# Surrogate-model predictions for real and hypothetical materials (not calculations)

Crystal	Method	Remark	Formation energy per atom [eV/atom]
amorphous Si0.05As0.26Sb0.08Te0.2Se0.41	ML-r²SCAN+D3	a learned potential made the glass	-0.05